Estimates from a network trained on simulations for materials that may not exist (not calculations)

formula; symmetry; system; functional; remark; result
LaSSc₃(011) surface; Pnma, orthorhombic; -; ML-r2SCAN+rVV10; -; work function Φ 3.08 eV
BiAlO₃/LaLuO₃ heterojunction, (001) orientation, at the in-plane lattice constant of BiSc₀.₂₅Lu₀.₇₅O₃; -; -; an ML model of a dielectric-dependent hybrid + SOC; this method failed a lab check; CBO (LaLuO₃ − BiAlO₃) 3.60 eV
Ga₀.₂₅Al₀.₇₅N/In₀.₁₂₅Al₀.₅₆₂₅Ga₀.₃₁₂₅N heterojunction, (0001) orientation, at the in-plane lattice constant of GaN; -; -; ML-HSE06 + SOC; this method failed a lab check; CBO (In₀.₁₂₅Al₀.₅₆₂₅Ga₀.₃₁₂₅N − Al₀.₇₅Ga₀.₂₅N) -0.68 eV
Ge₁₈.₁Bi₁₂.₄Hf₅O₆₄.₆ glass; -; -; ML-r2SCAN+rVV10; a learned potential made the glass; formation energy per atom -1.90 eV per atom
Sn₂₅.₅Sc₉.₄O₆₅.₁ glass; -; -; ML-r2SCAN with HSE06's shift; "a learned potential made the glass; this method failed a lab check"; predicted Tauc optical gap 2.96 eV
La(001) on LiCl(001) (rock salt structure); -; -; ML-r2SCAN+rVV10; this method failed a lab check; separation work 0.39 J m⁻²
C₁₇H₁₈O(010) surface; P-1, triclinic; from the bulk band edges; ML-r2SCAN+rVV10; -; ionisation energy 5.08 eV
Ba₀.₉Ga₀.₁O₁.₀₅ on top of 4H-SiC; -; -; ML-r2SCAN with hybrid band edges; "a learned potential made the glass; this method failed a lab check"; ΔE_c (Ba₀.₉Ga₀.₁O₁.₀₅ relative to 4H-SiC) -0.37 eV